# Estimates from a network trained on simulations for possibly hypothetical materials (not first-principles results)

Q: What does ML-r2SCAN give for Ca2Mn4SiW3C2 (#156)?
A: The energy of formation is -0.1 eV per atom.

Q: What does ML-r2SCAN+rVV10 give for the C(110) [Fd-3m]/Na2Te(110) [Fm-3m] interface, fit 2 (remark: this method failed a lab check)?
A: The work of separation is 0.8 J/m².

Task: estimate the ML-r2SCAN result for C8H5NO4 (#33).
Answer: electronic permittivity 3.1

Task: estimate the ML-r2SCAN+rVV10 with HSE06 band edges result for a Ti substitutional on Mg (Ti_Mg) in MgBeSn2As4 (#82) (remark: further charges may be stable).
Answer: transition level above valence band (+1/0) 0.8 eV

Task: estimate the ML-r2SCAN result for the largely disordered CaZr/amorphous Al2O3 interface (remark: a learned potential made the glass; this method failed a lab check).
Answer: effective work function 3.2 eV

Task: estimate the ML-r2SCAN+rVV10 result for Bi(0001) on Mo-ended Mo3Si(001) (A15 structure) (remark: this method failed a lab check).
Answer: work of separation 1.7 J/m²

Q: What does ML-r2SCAN give for Mn-doped Ir at 700 K?
A: The free energy of segregation to grain boundaries is -0.1 eV.

Q: What does ML-r2SCAN+rVV10 with HSE06 band edges give for 1L MoSi2N4 contacted by NiSi2(110) (remark: this method failed a lab check)?
A: The electron barrier is 0.9 eV.

Q: What does ML-r2SCAN+rVV10 give for NaRhO2 (#14)?
A: The bulk modulus is 135 GPa.

Task: estimate the ML-r2SCAN on a learned potential's paths result for Va_Co migration in SrMn2VFeCo3 (#42) (path: the easiest).
Answer: migration barrier 1.3 eV

Q: What does ML-r2SCAN give for the (111) surface of S3Sn2 (P4/mbm)?
A: The work function is 4.9 eV.

Q: What does ML-r2SCAN+rVV10 with HSE06 band edges give for CuAlO2(01-12) [R-3m] on AlGaN2(100) [Pmc2_1] [wurtzite (11-20)]?
A: The valence offset (film less substrate) is 0.8 eV.